# ML estimates for known or invented materials (not calculations)

At the ML-HSE level, orthorhombic Bi2TeS2 [No. 62] shows an estimated bandgap energy of 1.3 eV. At the ML-r²SCAN+rVV10 level, triclinic ZnSeF6 [No. 2] shows a shear modulus of 24 GPa. According to ML-r²SCAN, tetragonal Nb2SiO [No. 123] has a shear modulus of 80 GPa. According to ML-HSE06+SOC, the interface of AlAsSb (Sb content 75%) with Zn0.6875Mg0.3125S0.5Te0.5, (001) orientation, at the in-plane lattice constant of GaAs (remark: this method failed a lab check) has a valence band step from Zn0.6875Mg0.3125S0.5Te0.5 to AlAs0.25Sb0.75 of 1.1 eV. At the ML-r²SCAN+D3 level, non-crystalline Ga35Ge21Te26Se18 (at.%) (remark: a learned potential made the glass) shows an estimated band gap E_g excluding band-tail states of 1.5 eV. At the ML model of a learned potential level, non-crystalline Si5As40Sb9Te46 (at.%) shows a density of 5.3 g/cm^3. At the ML-r²SCAN level, monoclinic Ca3Al2N4 [No. 12] shows an effective mass of a hole (m*_h) of 1.1 m₀. At the ML-r²SCAN with HSE06 band edges level, MnCu2Al on GaAs(001) (remark: this method failed a lab check) shows an n-SBH of 0.6 eV. At the ML-r²SCAN level, Mg2Er on ZnO(10-10) shows an interface energy of -6.6 J m⁻². According to ML-r²SCAN with HSE06 band edges, an As vacancy (V_As) in triclinic Li6LaAs3 [No. 1] (in the growth limit that most favours this defect) (remark: further charges may be stable) has a defect formation energy with E_F halfway between the VBM and CBM of 0.6 eV. According to ML-r²SCAN with HSE06's shift, non-crystalline Lu0.68B0.32O1.31N0.13 (remark: a learned potential made the glass; this method failed a lab check) has an estimated Tauc-plot optical bandgap of 4.8 eV. At the ML-r²SCAN level, Sc on a CdZnTe2(001) substrate shows an interface energy of -1.3 J m⁻².